Cu3NbS4 (110) [P-43m]/Ge (110) [Fd-3m], lattice match 3 by ML-r2SCAN+rVV10 with HSE06 band edges => valence offset (film less substrate) -1.50 eV
MgCl2 (0001) [P-3m1]/Mg2Ge (111) [Fm-3m] by ML-r2SCAN+rVV10 with HSE06 band edges => valence offset (film less substrate) -6.11 eV
SrGeO3 (10-1) [C2/c]/RbLaO2 (10-14) [R-3m] by ML-r2SCAN+rVV10 with HSE06 band edges => valence offset (film less substrate) -2.32 eV
RbErS2 (10-14) [R-3m]/C (110) [Fd-3m] by ML-r2SCAN+rVV10 with HSE06 band edges (remark: 4f levels left out) => valence offset (film less substrate) -0.31 eV
AgScO2 (0001) [R-3m]/TlF (100) [Pbcm] by ML-r2SCAN+rVV10 with HSE06 band edges => valence offset (film less substrate) 1.72 eV
Sb2Te3 (0001) [R-3m]/RbDyS2 (10-11) [R-3m] by ML-r2SCAN+rVV10 with HSE06 band edges (remark: 4f levels left out) => valence offset (film less substrate) 0.89 eV
AlGaN2 (100) [Pmc21] [wurtzite (11-20)]/CuGaSe2 (101) [I-42d] by ML-r2SCAN+rVV10 with HSE06 band edges => valence offset (film less substrate) -1.44 eV
Ba2ZnN2 (110) [I4/mmm]/ZnGa2Te4 (001) [I-4], lattice match 3 by ML-r2SCAN+rVV10 with HSE06 band edges => valence offset (film less substrate) -0.29 eV
I4/mmm Na2HgO2(110) on P63/mmc MoSe2(0001), fit 2 by ML-r2SCAN+rVV10 with HSE06 band edges => valence offset (film less substrate) -0.57 eV
GeSe (100) [Pnma]/MgH2 (100) [P42/mnm] by ML-r2SCAN+rVV10 with HSE06 band edges => valence offset (film less substrate) 2.53 eV
Fd-3m Ca2Nb2O7(110) on I-42d CuGaS2(110) by ML-r2SCAN+rVV10 with HSE06 band edges => valence offset (film less substrate) -1.40 eV
Tl2O (0001) [R-3m]/ZnCr2O4 (100) [Fd-3m] by ML-r2SCAN+rVV10 with HSE06 band edges => valence offset (film less substrate) 1.80 eV
AlP (110) [F-43m]/HfO2 (100) [P42/nmc] by ML-r2SCAN+rVV10 with HSE06 band edges => valence offset (film less substrate) 3.35 eV
Li3NbO4 (100) [I-43m]/BaNb2O6 (001) [C2221], lattice match 2 by ML-r2SCAN+rVV10 with HSE06 band edges => valence offset (film less substrate) -0.09 eV
RuSb2 (010) [Pnnm]/Bi2O2Se (101) [I4/mmm] by ML-r2SCAN+rVV10 with HSE06 band edges => valence offset (film less substrate) 0.45 eV
ZrOS (110) [P213]/AlP (111)A [F-43m] by ML-r2SCAN+rVV10 with HSE06 band edges => valence offset (film less substrate) -1.33 eV
InGaO3 (10-10) [P63/mmc]/SiC (110) [F-43m] by ML-r2SCAN+rVV10 with HSE06 band edges => valence offset (film less substrate) -1.82 eV
P63mc ZnO(11-20) on Pm-3m BaSnO3(110) by ML-r2SCAN+rVV10 with HSE06 band edges => valence offset (film less substrate) 0.67 eV
In6S7 (001) [P21/m]/BAsO4 (100) [I-4] by ML-r2SCAN+rVV10 with HSE06 band edges => valence offset (film less substrate) 5.66 eV
Fm-3m GeTe(100) on P2/c YTaO4(001) by ML-r2SCAN+rVV10 with HSE06 band edges => valence offset (film less substrate) 4.52 eV
Ag2SeO4 (001) [Fddd]/GeSe (100) [Pnma], lattice match 2 by ML-r2SCAN+rVV10 with HSE06 band edges => valence offset (film less substrate) -1.45 eV
I-42m Cu2HgGeS4(001) on Pbcm PbO(100) by ML-r2SCAN+rVV10 with HSE06 band edges => valence offset (film less substrate) 0.83 eV
PbClF (001) [P4/nmm]/MgSe (100) [Fm-3m] by ML-r2SCAN+rVV10 with HSE06 band edges => valence offset (film less substrate) -2.52 eV
Si3N4 (10-10) [P31c]/MgSiAs2 (101) [I-42d] by ML-r2SCAN+rVV10 with HSE06 band edges => valence offset (film less substrate) -1.64 eV